ML-HSE06+SOC gives the Al<sub>0.3125</sub>Ga<sub>0.6875</sub>As<sub>0.0625</sub>P<sub>0.9375</sub>–Ge heterointerface on a (001) Si substrate (remark: this method failed a lab check) a hole barrier from the first layer into the second of -1.4 eV. ML-HSE06+SOC predicts that In0.125Al0.0625Ga0.8125As/Al0.4375Ga0.5625As0.8125P0.1875 on In0.8125Al0.1875As(001) (remark: this method failed a lab check) has a hole barrier from the first layer into the second of 0.2 eV. ML-HSE06+SOC predicts that In0.125Al0.6875Ga0.1875N/In0.0625Al0.6875Ga0.25N on Al0.54Ga0.46N(10−10) (remark: this method failed a lab check) has a hole barrier from the first layer into the second of 0.1 eV. ML-HSE06+SOC predicts that the ZnO–In<sub>0.0625</sub>Al<sub>0.625</sub>Ga<sub>0.3125</sub>N heterointerface on a (0001) Al<sub>0.125</sub>Ga<sub>0.875</sub>N substrate (remark: this method failed a lab check) has a hole barrier from the first layer into the second of 0.5 eV. ML-HSE06+SOC predicts that the Hg<sub>0.4375</sub>Cd<sub>0.5625</sub>S<sub>0.6875</sub>Se<sub>0.3125</sub>–Ga<sub>0.5625</sub>In<sub>0.4375</sub>As heterointerface on a (001) InP substrate (remark: this method failed a lab check) has a hole barrier from the first layer into the second of -0.7 eV. ML-HSE06+SOC predicts that the Ga<sub>0.875</sub>Al<sub>0.125</sub>As–In<sub>0.125</sub>Al<sub>0.125</sub>Ga<sub>0.75</sub>As<sub>0.875</sub>Sb<sub>0.125</sub> heterointerface on a (110) AlAs substrate (remark: this method failed a lab check) has a hole barrier from the first layer into the second of -0.3 eV. ML-HSE06+SOC predicts that the Al<sub>0.5</sub>In<sub>0.5</sub>P–GaAs heterointerface on a (001) Al<sub>0.9375</sub>Ga<sub>0.0625</sub>As substrate (remark: this method failed a lab check) has a hole barrier from the first layer into the second of -0.8 eV. ML-HSE06+SOC gives the Cd<sub>0.625</sub>Zn<sub>0.375</sub>Se–Al<sub>0.75</sub>In<sub>0.25</sub>As heterointerface on a (001) In<sub>0.625</sub>Al<sub>0.375</sub>As substrate (remark: this method failed a lab check) a hole barrier from the first layer into the second of -0.6 eV. ML-HSE06+SOC predicts that the InAs–Al<sub>0.5</sub>Ga<sub>0.5</sub>As<sub>0.5</sub>Sb<sub>0.5</sub> heterointerface on a (001) GaSb substrate (remark: this method failed a lab check) has a hole barrier from the first layer into the second of -0.2 eV. ML-HSE06+SOC gives the Al<sub>0.625</sub>In<sub>0.375</sub>N–Zn<sub>0.625</sub>Mg<sub>0.375</sub>O heterointerface on a (0001) ZnO substrate (remark: this method failed a lab check) a hole barrier from the first layer into the second of 0.3 eV. ML-HSE06+SOC predicts that the Si<sub>0.6875</sub>Ge<sub>0.21875</sub>Sn<sub>0.09375</sub>–Si heterointerface on a (110) Si substrate (remark: this method failed a lab check) has a hole barrier from the first layer into the second of 0.6 eV. ML-HSE06+SOC gives the In<sub>0.5</sub>Al<sub>0.25</sub>Ga<sub>0.25</sub>As–AlAs heterointerface on a (001) In<sub>0.375</sub>Al<sub>0.625</sub>As substrate (remark: this method failed a lab check) a hole barrier from the first layer into the second of 0.3 eV. ML-HSE06+SOC gives AlSb/In0.0625Al0.9375As on GaSb(001) (remark: this method failed a lab check) a hole barrier from the first layer into the second of 0.4 eV. ML-HSE06+SOC predicts that In0.0625Al0.75Ga0.1875N/AlN on AlN(0001) (remark: this method failed a lab check) has a hole barrier from the first layer into the second of 0.3 eV. ML-HSE06+SOC gives the Ga<sub>0.1875</sub>In<sub>0.8125</sub>As–Ga<sub>0.3125</sub>In<sub>0.6875</sub>P heterointerface on a (001) GaAs substrate (remark: this method failed a lab check) a hole barrier from the first layer into the second of 0.7 eV. ML-HSE06+SOC gives Si0.125Ge0.875/AlAs on GaAs(001) (remark: this method failed a lab check) a hole barrier from the first layer into the second of 1.2 eV.